# Learned estimates of DFT results (not simulated directly)

Ba₂Cu₂ThSe₅ in C2/m, no. 12, temperature: 300; ML-r²SCAN+rVV10; isotropic average of the lattice thermal conductivity tensor at 300 K without isotopic disorder (phonon Boltzmann equation, r2SCAN meta-GGA) 1.78 W/m-K
CoMo₂W₃O₁₆ in Cmm2, no. 35, at 300 K; ML-r²SCAN; phonon thermal conductivity of the isotopically pure crystal 3.6 W/m-K